{"formula": "cubic Na6Ba4Si6O19", "sg": "No. 225", "xc": "ML-DFT (r2SCAN)", "average longitudinal optical (LO) phonon energy [meV]": 48.2}
{"formula": "Pb2As7I", "sg": "P21/m", "xc": "ML-r2SCAN+rVV10 and r2SCAN", "average longitudinal optical (LO) phonon energy [meV]": 12.0}
{"formula": "trigonal BaY6Si3Bi6O24F2", "sg": "No. 156", "xc": "ML-DFT (r2SCAN)", "average longitudinal optical (LO) phonon energy [meV]": 52.0}
{"formula": "monoclinic GdNa3I2Br4", "sg": "No. 14", "xc": "ML-DFT (r2SCAN)", "average longitudinal optical (LO) phonon energy [meV]": 20.0}
{"formula": "Ra3Al10GeO20", "sg": "C2/m", "xc": "ML-DFT (r2SCAN)", "average longitudinal optical (LO) phonon energy [meV]": 55.2}
{"formula": "monoclinic HfNF", "sg": "No. 14", "xc": "ML-DFT (r2SCAN)", "average longitudinal optical (LO) phonon energy [meV]": 67.2}
{"formula": "monoclinic TiRb2Si6O15", "sg": "No. 4", "xc": "ML-DFT (r2SCAN)", "average longitudinal optical (LO) phonon energy [meV]": 59.8}
{"formula": "triclinic barium pyroborate (Ba2B2O5)", "sg": "No. 1", "xc": "ML-r2SCAN+rVV10 and r2SCAN", "average longitudinal optical (LO) phonon energy [meV]": 45.9}
{"formula": "rhombohedral Mo2BaTl2O8", "sg": "No. 166", "xc": "ML-DFT (r2SCAN)", "average longitudinal optical (LO) phonon energy [meV]": 24.8}
{"formula": "Hf2ZnPdO6", "sg": "Pbca", "xc": "ML-DFT (r2SCAN)", "average longitudinal optical (LO) phonon energy [meV]": 56.9}
{"formula": "tetragonal lithium oxide (Li2O)", "sg": "No. 136", "xc": "ML-DFT (r2SCAN)", "average longitudinal optical (LO) phonon energy [meV]": 87.3}
{"formula": "Ho2Zn(SO4)2(SeO3)2", "sg": "P-1", "xc": "ML-DFT (r2SCAN)", "average longitudinal optical (LO) phonon energy [meV]": 53.7}
{"formula": "orthorhombic rubidium tetrafluorozincate (Rb2ZnF4)", "sg": "No. 55", "xc": "ML-DFT (r2SCAN)", "average longitudinal optical (LO) phonon energy [meV]": 37.2}
{"formula": "triclinic K2In2La2Ta4O18H2", "sg": "No. 2", "xc": "ML-DFT (r2SCAN)", "average longitudinal optical (LO) phonon energy [meV]": 62.5}
{"formula": "trigonal Cu2P2Se5", "sg": "No. 164", "xc": "ML-r2SCAN+rVV10 and r2SCAN", "average longitudinal optical (LO) phonon energy [meV]": 24.1}
{"formula": "orthorhombic InLiSiO4", "sg": "No. 62", "xc": "ML-DFT (r2SCAN)", "average longitudinal optical (LO) phonon energy [meV]": 68.7}
{"formula": "tetragonal PdCaF4", "sg": "No. 140", "xc": "ML-DFT (r2SCAN)", "average longitudinal optical (LO) phonon energy [meV]": 51.0}
{"formula": "trigonal Ca4RaBaSe3S3", "sg": "No. 164", "xc": "ML-r2SCAN+rVV10 and r2SCAN", "average longitudinal optical (LO) phonon energy [meV]": 31.9}
{"formula": "triclinic TiO4C", "sg": "No. 2", "xc": "ML-DFT (r2SCAN)", "average longitudinal optical (LO) phonon energy [meV]": 86.3}
{"formula": "orthorhombic VBeCsS3", "sg": "No. 63", "xc": "ML-r2SCAN+rVV10 and r2SCAN", "average longitudinal optical (LO) phonon energy [meV]": 30.6}
{"formula": "orthorhombic CdSiN2", "sg": "No. 33", "xc": "ML-DFT (r2SCAN)", "average longitudinal optical (LO) phonon energy [meV]": 75.6}
{"formula": "triclinic Bi13Sn2RbTe3O21", "sg": "No. 2", "xc": "ML-DFT (r2SCAN)", "average longitudinal optical (LO) phonon energy [meV]": 37.1}
{"formula": "orthorhombic Y2Sr2O7", "sg": "No. 74", "xc": "ML-DFT (r2SCAN)", "average longitudinal optical (LO) phonon energy [meV]": 53.7}
{"formula": "orthorhombic CoIn2F6", "sg": "No. 69", "xc": "ML-r2SCAN+rVV10 and r2SCAN", "average longitudinal optical (LO) phonon energy [meV]": 39.2}